| formula | symmetry | case | method | remark | result |
|---|---|---|---|---|---|
| film of a-Sr0.6Ho0.4O1.2 on ML tungsten disulfide | - | - | ML-r2SCAN with hybrid band edges | a learned potential made the glass; this method failed a lab check; 4f levels left out | conduction-band offset (insulator minus the semiconductor) 3.0 eV |
| zinc oxide (000-1) covered by VRh | - | - | ML-r2SCAN with HSE06 band edges | this method failed a lab check | E_c − E_F at the interface 0.0 eV |
| amorphous Zr33As7Se60 | - | - | ML-r2SCAN+rVV10 | a learned potential made the glass | formation energy per atom -1.2 eV per atom |
| As1 Ge2 Pt1 | Cmcm, no. 63 | (010) face | ML-RPBE | - | RPBE adsorption energy of O 0.8 eV |
| Ba1 Ca4 N1 O12 P1 Si3 | P21/c, no. 14 | - | ML-r2SCAN+rVV10 | - | formation energy per atom -3.1 eV per atom |
| Tl3Mn2F7 | I4/mmm | - | ML-r2SCAN+U+rVV10 | - | rigidity modulus 19 GPa |
| Ag1 In5 Te8 | P-42m, no. 111 | - | ML-r2SCAN and r2SCAN+rVV10 | - | static dielectric constant ε_0 13 |
| As1 Ca1 Li1 | P4/nmm, no. 129 | - | ML-r2SCAN+rVV10 | - | estimated E_g 1.4 eV |